Machine-learning estimates, not calculations

Formula, Functional, Remark, Work of separation [J/m²]
TiAl₃(112)/Ca₂Ta₂O₇(100), ML-predicted r2SCAN+rVV10, this method failed a lab check: work of separation, 1.12
Ir₂P(110)/Be(10-11), ML-predicted r2SCAN+rVV10, -, 4.07
TiSe(10-10)/Cr₃C₂(001), ML-predicted r2SCAN+rVV10, -, 2.66
PdSe₂(001)/LaYO₃(100), ML-predicted r2SCAN+rVV10, -, 0.58
BaSnO₃(110)/CuBr(100), ML-predicted r2SCAN+rVV10, -, 0.87
Cu₃Al(001)/CuAu(110), ML-predicted r2SCAN+rVV10, -, 2.86
Rh(001)–VC(001) (rock salt structure) interface, ML-predicted r2SCAN+rVV10, "this method has passed no lab check, and failed one on pairs that react", 3.84
Pmmn Ag3Sn(100) on C2/m MnPS3(001), ML-predicted r2SCAN+rVV10, this method failed a lab check: work of separation, 0.43
Fm-3m TbAs(100) on F-43m AlP(110), ML-predicted r2SCAN+rVV10, this method failed a lab check: work of separation, 0.75
VTc(111)/Bi₂O₂Se(103), ML-predicted r2SCAN+rVV10, this method failed a lab check: work of separation, 2.6
Co(0001)–IrO₂(110) (rutile structure) interface, ML-predicted r2SCAN+rVV10, "this method has passed no lab check, and failed one on pairs that react", 2.96
P63/mcm Ta5N6(0001) on P-31m Ta2N(0001), ML-predicted r2SCAN+rVV10, -, 3.35